| Crystal | Symmetry | Case | Theory | Remark | Result |
|---|---|---|---|---|---|
| Mg3WO6 | R-3, no. 148 | neutral missing magnesium atom, Mg-rich | ML-DFT-r2SCAN | - | unrelaxed formation energy 10.2 eV |
| Li6Ti4Si2S15 | R3, no. 146 | - | ML-r2SCAN+rVV10 | - | volume 18.9 Å³ per atom |
| Al2Si4O10(O2) | P-1 | interstitial Cl | ML-r2SCAN+rVV10, against HSE06's band edges | - | defect's deepest level, from the nearer band edge 2.00 eV |
| Ho2Si6NiIr6W | R3m, no. 160 | - | ML-DFT-r2SCAN | - | least unscreened plasma energy over polarisations 1.75 eV |
| amorphous Hf33Ti25Y21Mo21 oxide | - | - | ML-r2SCAN with HSE06's shift | a learned potential made the glass; this method failed a lab check | refractive index at 633 nm 2.123 |
| V2TaNi9 | P4/mmm, no. 123 | - | ML-DFT-r2SCAN | - | largest spin moment within a sphere 1.20 μB |
| SrTi(NbO4)2 | C2/m, no. 12 | - | ML-DFT-r2SCAN | - | Poisson ratio 0.249 |
| Bi2MgTiO6 (bismuth magnesium titanate) | R3, no. 146 | at 300 K | ML-r2SCAN+U | - | four phonon percent of heat carrying phonons scattering 17.0 |
| Zr(0001) on a Si-terminated Ti3SiC2(0001) substrate | - | - | ML-r2SCAN+rVV10 | - | spacing 2.04 Å |
| V2La | P4/nmm | - | ML-DFT-r2SCAN | - | absorption of a small sphere in water (400 to 700 nm) 12.1 μm²/μm³ |
| La3Co2Sn3 | C2/m, no. 12 | - | ML-DFT-r2SCAN | - | sunlight absorbed by an opaque piece 46.8 % |
| La3Y2Hf14Al7Si12 | P21/m, no. 11 | - | ML-DFT-r2SCAN | - | unscreened plasma energy of free electrons 2.31 eV |